compound; symmetry; method; result
LiGa3Si2O9; Cm; ML-r2SCAN, quasi-harmonic to first order; mean linear thermal expansion coefficient at 300 K from r2SCAN 4 ppm/K
MgZr2As2; P4/mbm; ML-r2SCAN+rVV10; average linear thermal expansion coefficient at 300 K 10 ppm/K
Ti3CoC4; Cmmm; ML-r2SCAN, quasi-harmonic to first order; mean linear thermal expansion coefficient at 300 K from r2SCAN 7 ppm/K
MoFe3Pt12; P4/mmm; ML-r²SCAN; average linear thermal expansion coefficient at 300 K 9 ppm/K
Au2Te3Se; P-1; ML-r2SCAN, quasi-harmonic to first order; mean linear thermal expansion coefficient at 300 K from r2SCAN 18 ppm/K
FeCoB2; Pmmn; ML-r2SCAN, quasi-harmonic to first order; mean linear thermal expansion coefficient at 300 K from r2SCAN 7 ppm/K
Y2Si; I4/mcm; ML-r2SCAN, quasi-harmonic to first order; mean linear thermal expansion coefficient at 300 K from r2SCAN 10 ppm/K
Y3Ni6Cu2; Im-3m; ML-r2SCAN, quasi-harmonic to first order; mean linear thermal expansion coefficient at 300 K from r2SCAN 13 ppm/K